# Surrogate-model predictions for known or invented materials (not first-principles results)

hexagonal Y3MnInS7 (P63)
functional: ML-r²SCAN+rVV10
κ_min: 0.757 W/(m·K)

Ba9La4Y16Sc3 (P4/mmm)
functional: ML-DFT (r2SCAN)
remark: probably metallic, and in good metals electrons carry most of the heat
κ_min: 0.332 W/(m·K)

hexagonal Nd2Ca (P63/mmc)
functional: ML-DFT (r2SCAN)
remark: probably metallic, and in good metals electrons carry most of the heat
κ_min: 0.328 W/(m·K)

triclinic Sr4MgAl4Zn6InCu4 (P1)
functional: ML-DFT (r2SCAN)
remark: probably metallic, and in good metals electrons carry most of the heat
κ_min: 0.653 W/(m·K)

triclinic Al2In6CuPb2 (P-1)
functional: ML-DFT (r2SCAN)
remark: probably metallic, and in good metals electrons carry most of the heat
κ_min: 0.343 W/(m·K)

trigonal Ba3ScNb2O9 (P-3m1)
functional: ML-DFT (r2SCAN)
remark: probably metallic, and in good metals electrons carry most of the heat
κ_min: 1.43 W/(m·K)

orthorhombic SrNiO2 (Cmcm)
functional: ML-r²SCAN+U
κ_min: 1.07 W/(m·K)

Sc2Zn16Si (R3m)
functional: ML-DFT (r2SCAN)
remark: probably metallic, and in good metals electrons carry most of the heat
κ_min: 1.00 W/(m·K)

Ca10(AsO4)6Se (P-3)
functional: ML-DFT (r2SCAN)
κ_min: 1.19 W/(m·K)

monoclinic LiZr2VF11 (C2/m)
functional: ML-r²SCAN+U
κ_min: 1.11 W/(m·K)

tetragonal NbRhPtAu (I-4m2)
functional: ML-DFT (r2SCAN)
remark: probably metallic, and in good metals electrons carry most of the heat
κ_min: 0.87 W/(m·K)

orthorhombic CsDyHgTe3 (Cmcm)
functional: ML-r²SCAN+rVV10
κ_min: 0.277 W/(m·K)

CaScNi2Al4 (Amm2)
functional: ML-DFT (r2SCAN)
remark: probably metallic, and in good metals electrons carry most of the heat
κ_min: 1.19 W/(m·K)

triclinic TaNi3Pd (P1)
functional: ML-DFT (r2SCAN)
remark: probably metallic, and in good metals electrons carry most of the heat
κ_min: 1.09 W/(m·K)

tetragonal Sr4GaP4 (P42/nmc)
functional: ML-r²SCAN+rVV10
remark: probably metallic, and in good metals electrons carry most of the heat
κ_min: 0.632 W/(m·K)

tetragonal Th2In (I4/mcm)
functional: ML-DFT (r2SCAN)
remark: probably metallic, and in good metals electrons carry most of the heat
κ_min: 0.368 W/(m·K)

tetragonal Hf3ZrTa4 (P4/mmm)
functional: ML-DFT (r2SCAN)
remark: probably metallic, and in good metals electrons carry most of the heat
κ_min: 0.561 W/(m·K)

orthorhombic NbCo5 (Cmmm)
functional: ML-DFT (r2SCAN)
remark: probably metallic, and in good metals electrons carry most of the heat
κ_min: 1.33 W/(m·K)

hexagonal SrAl(BSe3)F2 (P63/m)
functional: ML-DFT (r2SCAN)
κ_min: 0.647 W/(m·K)

rhombohedral Nb3Ru3Ga2 (R32)
functional: ML-DFT (r2SCAN)
remark: probably metallic, and in good metals electrons carry most of the heat
κ_min: 1.11 W/(m·K)

monoclinic Cr9Fe12Cu3Sn4O48 (C2/m)
functional: ML-DFT (r2SCAN)
remark: probably metallic, and in good metals electrons carry most of the heat
κ_min: 1.83 W/(m·K)

rhombohedral La30Hf2Pt3Rh5 (R3m)
functional: ML-DFT (r2SCAN)
remark: probably metallic, and in good metals electrons carry most of the heat
κ_min: 0.309 W/(m·K)

cubic Sc4NiRh12 (Im-3m)
functional: ML-DFT (r2SCAN)
remark: probably metallic, and in good metals electrons carry most of the heat
κ_min: 1.03 W/(m·K)

rhombohedral CdIn2SnO6 (R3)
functional: ML-DFT (r2SCAN)
κ_min: 1.18 W/(m·K)

Mg4Cu3 (P4/mmm)
functional: ML-DFT (r2SCAN)
remark: probably metallic, and in good metals electrons carry most of the heat
κ_min: 0.98 W/(m·K)

Mg2PdIn8 (P4/mmm)
functional: ML-DFT (r2SCAN)
remark: probably metallic, and in good metals electrons carry most of the heat
κ_min: 0.379 W/(m·K)

monoclinic Zn2FeIr2Rh (C2/m)
functional: ML-DFT (r2SCAN)
remark: probably metallic, and in good metals electrons carry most of the heat
κ_min: 0.98 W/(m·K)

monoclinic LaScAl6C6 (P2)
functional: ML-r²SCAN+rVV10
κ_min: 1.97 W/(m·K)

tetragonal La2Zn4Cr6Sb3Rh (P-421m)
functional: ML-r²SCAN+rVV10
remark: probably metallic, and in good metals electrons carry most of the heat
κ_min: 0.726 W/(m·K)

ScMgAu4Al2 (R-3m)
functional: ML-DFT (r2SCAN)
remark: probably metallic, and in good metals electrons carry most of the heat
κ_min: 0.577 W/(m·K)

hexagonal AsVO2 (P-6m2)
functional: ML-r²SCAN+rVV10
remark: probably metallic, and in good metals electrons carry most of the heat
κ_min: 1.34 W/(m·K)

tetragonal PdInGa5 (P4/mmm)
functional: ML-DFT (r2SCAN)
remark: probably metallic, and in good metals electrons carry most of the heat
κ_min: 0.445 W/(m·K)